Predictions of a model fitted to DFT for possibly hypothetical materials (not calculations)

DyBeSi (space group I-42m, No. 121) | ML-r2SCAN | bulk resistivity at room temperature: 22.2 micro-ohm cm
RuTe2(100)/GaSb(100) heterointerface | ML-r2SCAN+rVV10 with HSE06 band edges | VBM of the film relative to the substrate: -0.98 eV
YMn2C2 (space group Fddd, No. 70) | ML-r2SCAN, quasi-harmonic to first order | α_V/3 at 300 K (r2SCAN): 7.0 ppm/°C
Th3Al6Sn6Ge (space group Pca2_1, No. 29) | ML-PBEsol | estimated electronic band gap: 0.00 eV
SrSc2(As2O7)2 (space group P-1, No. 2) | ML-r2SCAN+U | effective mass of electrons: 0.58 m₀
LiPu3O6 (space group C2/m, No. 12) | ML-r2SCAN | shear modulus of elasticity: 52 GPa
InS (indium monosulfide) (space group R-3m, No. 166) | ML-r2SCAN+D4 | mean κ_lat at 300 K with no phonon–isotope scattering (r2SCAN phonon BTE): 10.6 W/m-K
ClPdGe (space group Pmmn, No. 59), Ge–Pd antisite pair, charge: 0 | ML-r2SCAN | site-exchange energy for two neighboring atoms: 1.75 eV